At the ML-r2SCAN with HSE06 band edges level, V vacancy in Nd2Gd3V15O45 (P21/m) (in the growth that favours it most) (remark: further charges may be stable) shows an energy of defect formation with the Fermi level at the gap centre of 5.59 eV.
At the ML-r2SCAN+rVV10 with HSE06 band edges level, Pb(100)/1L-ZrS3 (remark: this method failed a lab check) shows a Schottky barrier height for electrons of 0.08 eV.
At the ML-r2SCAN+rVV10 level, amorphous Si87C13 at 2.244 g/cm³ (remark: a learned potential made the glass) shows a formation energy of 0.31 eV per atom.
According to an ML model of the study of adsorption in HSE06 (starting from r2SCAN's structures), the (31-42) surface of Pd8Zr27N24 (R32) has an energy of adsorption of OH from the Heyd–Scuseria–Ernzerhof (HSE06) functional of -1.57 eV.